| Compound | Space group | Theory | Electrical resistivity at 300 K [μΩ·cm] |
|---|---|---|---|
| La2Pt | P31m | ML-DFT-r2SCAN | 165 |
| Hf2ScBa3O9 | P-3m1 | ML-DFT-r2SCAN | 63 |
| AgCu7 | P-1 | ML-DFT-PBEsol | 2.10 |
| GaMnSc | P-62m | ML-PBEsol with spin–orbit coupling | 120 |
| HfNb3Co4 | Cmmm | ML-DFT-PBEsol | 48 |
| ZnIrY2 | Fm-3m | ML-DFT-r2SCAN | 21.6 |
| AlV6Ge | Pm-3 | ML-DFT-r2SCAN | 127 |
| rock-salt PaAs | - | ML-PBEsol with spin–orbit coupling | 19.9 |
| Mg7Mn14Ni9 | P63mc | ML-DFT-r2SCAN | 84 |
| NdTh5 | P4/mmm | ML-DFT-r2SCAN | 33.3 |
| Ga4NiCa | Cmcm | ML-DFT-r2SCAN | 17.7 |
| PoSe3 | P21/m | ML-DFT-r2SCAN | 83 |
| GaZn2Sc | Fm-3m | ML-DFT-r2SCAN | 14.2 |
| Pd4Al3Ge | R3 | ML-DFT-PBEsol | 14.3 |
| NbTi7Zr4Si4 | Pmm2 | ML-DFT-PBEsol | 111 |
| Y7Co3 | P21 | ML-DFT-r2SCAN | 260 |
| AlPdSc | P-62m | ML-DFT-r2SCAN | 40.7 |
| Al8PtRh7 | Pnma | ML-DFT-r2SCAN | 11.2 |
| Zr7Sc16Al16Sn | P3 | ML-DFT-r2SCAN | 115 |
| Ca2Al49Co7Cu15Au2 | P-3m1 | ML-DFT-PBEsol | 12.1 |
| Sn2V | I41/amd | ML-DFT-r2SCAN | 100 |
| MoAl4C3 | R-3m | ML-DFT-PBEsol | 45.3 |
| Ga7Fe7B7Pt4 | P312 | ML-PBEsol with spin–orbit coupling | 74 |
| Au5Ti2As2 | Pc | ML-DFT-r2SCAN | 85 |